# A fitted model's guesses (not simulated directly)

- orthorhombic diniobium carbide (100) grown on hexagonal tantalum diboride (0001), coincidence cell 3: ML-r2SCAN+rVV10 (remark: this method failed a lab check) work of separation 4.80 J/m²
- Sr3Te2O [Pmc21, orthorhombic]: ML-HSE06 hybrid DFT predicted band gap 2.82 eV
- glassy Ge28Te49S23: ML-r2SCAN meta-GGA (remark: a learned potential made the glass) static dielectric constant 17.7
- yttrium monosilicide in contact with O-terminated diamond (001): ML-r2SCAN meta-GGA interface energy -4.55 J/m²
- Ag, dilute Ni impurity: ML-r2SCAN meta-GGA heat of solution from its element 0.94 eV
- In0.125Ga0.875As0.1875Sb0.8125/In0.25Al0.75Sb heterojunction, (001) orientation, at the in-plane lattice constant of InP: ML-HSE06 + SOC (remark: this method failed a lab check) hole barrier from the first layer into the second 0.15 eV
- SrPtIn2 [Cmcm, orthorhombic], (001)-oriented surface: ML-r2SCAN meta-GGA work function 3.91 eV
- Sc5Co2Ag [I4/mcm, tetragonal]: ML-r2SCAN meta-GGA predicted band gap 0.00 eV
- yttrium (0001)–Zr-terminated orthorhombic perovskite-type calcium zirconate (010) interface: ML-r2SCAN+rVV10 with HSE06 band edges electron barrier 0.95 eV
- TlGa2AlAs4 [I-4, tetragonal], point defect Tl_Al: ML-DD-RSH-CAM (remark: further charges may be stable) transition level above valence band (+1/0) 0.01 eV
- C12H8Ag2FeN8 [C2/c, monoclinic]: ML-r2SCAN+rVV10 bulk modulus 26.2 GPa
- YAg in contact with gallium arsenide (110): ML-r2SCAN meta-GGA interface energy -1.34 J/m²